Estimated by a model fitted to DFT

1. monoclinic HfO2 (space group P21/c), C on Hf's site next to P on Hf's site: ML-estimated hybrid DFT (HSE06) (remark: shallow levels aren't counted) (-1/-3) thermodynamic transition level above the valence band edge 4.28 eV
2. diamond (C), Ni_i-Cu_i: ML-estimated hybrid DFT (HSE06) (remark: shallow levels aren't counted) (-1/-2) thermodynamic transition level above the valence band edge 5.18 eV
3. beta-Ga2O3, V_Ga-C_O: ML-estimated hybrid DFT (HSE06) (remark: shallow levels aren't counted) (+5/+4) thermodynamic transition level above the valence band edge 1.5 eV
4. h-BN, Na_B-Be_B: ML-predicted hybrid DFT (HSE06) (remark: shallow levels aren't counted) (-1/-2) thermodynamic transition level above the valence band edge 3.02 eV
5. ZrSiO4 (space group I4_1/amd, no. 141), N_O-Ge_Si: ML-predicted hybrid DFT (HSE06) (remark: shallow levels aren't counted) (0/-1) thermodynamic transition level above the valence band edge 2.46 eV
6. ordered Hf0.5Zr0.5O2 (space group Pc, no. 7), O_Zr-In_Zr, ordered alloy: ML-estimated hybrid DFT (HSE06) (remark: shallow levels aren't counted) (-3/-4) thermodynamic transition level above the valence band edge 4.3 eV
7. rutile SnO2 (space group P4_2/mnm, no. 136), Sr_Sn-Sb_Sn: surrogate hybrid DFT (HSE06) (remark: shallow levels aren't counted) (+2/+1) thermodynamic transition level above the valence band edge 0.03 eV
8. diamond-cubic Ge (space group Fd-3m), Bi on Ge's site next to a vacancy of Ge: ML-estimated hybrid DFT (HSE06) (remark: shallow levels aren't counted) (-1/-2) thermodynamic transition level above the valence band edge 0.42 eV
9. α-Al2O3 (space group R-3c, no. 167), In_Al-Ba_Al: surrogate hybrid DFT (HSE06) (remark: shallow levels aren't counted) (0/-1) thermodynamic transition level above the valence band edge 1.66 eV
10. alpha-GaN, Co_i-Cd_Ga: ML-estimated hybrid DFT (HSE06) (remark: shallow levels aren't counted) (+1/0) thermodynamic transition level above the valence band edge 1.91 eV
11. wurtzite AlN, Ti_Al-Se_N: surrogate hybrid DFT (HSE06) (remark: shallow levels aren't counted) (+2/+1) thermodynamic transition level above the valence band edge 2.66 eV
12. zinc-blende ZnS (space group F-43m, no. 216), Ni_i-Cl_S: estimated hybrid DFT (HSE06) (remark: shallow levels aren't counted) (+2/+1) thermodynamic transition level above the valence band edge 0.85 eV